Ca₃Rh₂H₁₂ in P-3m1, neutral Rh vacancy, Rh-rich chemical potentials
functional: ML-r²SCAN
defect formation enthalpy ΔH_f: 3.20 eV

LuMgAsSe in P63mc, neutral Se vacancy, Se-rich
functional: ML-r2SCAN+rVV10
defect formation enthalpy ΔH_f: 4.77 eV

La₃InTe₅ in Cmcm, neutral In vacancy, In-rich chemical potentials
functional: ML-r²SCAN
defect formation enthalpy ΔH_f: 0.36 eV

Sr2Al7Ge in P4mm, neutral Ge vacancy, Ge-rich
functional: ML-r²SCAN
defect formation enthalpy ΔH_f: 1.20 eV

W2SeS3 in P-6m2, neutral S vacancy, S-rich
functional: ML-r2SCAN+rVV10
defect formation enthalpy ΔH_f: 3.46 eV

K₂CdHgAu₂ in Pnma, neutral Au vacancy, Au-rich chemical potentials
functional: ML-r²SCAN
defect formation enthalpy ΔH_f: 0.89 eV

Sr₂Ta₂Nb₂Ga₂O₁₅ in Cmcm, neutral O vacancy, O-rich chemical potentials
functional: ML-r²SCAN
defect formation enthalpy ΔH_f: 5.08 eV

K₂PdO₂ in Immm, neutral O vacancy, O-rich chemical potentials
functional: ML-r²SCAN
defect formation enthalpy ΔH_f: 3.31 eV

Zr₂AgC in R-3m, neutral C vacancy, C-rich chemical potentials
functional: ML-r²SCAN
defect formation enthalpy ΔH_f: 2.90 eV

V₂ZnNi₂O₈ in P-1, neutral Zn vacancy, Zn-rich chemical potentials
functional: ML-r²SCAN
defect formation enthalpy ΔH_f: 5.79 eV

MgGaOS in P4/nmm, neutral Mg vacancy, Mg-rich
functional: ML-r²SCAN
defect formation enthalpy ΔH_f: 2.94 eV

C8H13I2NO in P21, neutral H vacancy, H-rich
functional: ML-r²SCAN
defect formation enthalpy ΔH_f: 1.57 eV